Machine-learning estimates, not calculations

## monoclinic hafnium dioxide, cadmium on the hafnium site neighboring tin on the hafnium site
ML-predicted HSE06 results
binding energy (positive if they attract) (Cd_Hf(0) + Sn_Hf(0) → Cd_Hf–Sn_Hf(0)): 0.21 eV

## 4H-SiC [P63mc], P on C's site next to a vacancy of C
ML-estimated HSE06 results
remark: shallow levels aren't counted
transition level above valence band (+1/0): 2.06 eV